SiRu7O16 [P212121], O migration by the vacancy mechanism, path: the easiest by ML-r²SCAN on a learned potential's paths → diffusion energy barrier 1.33 eV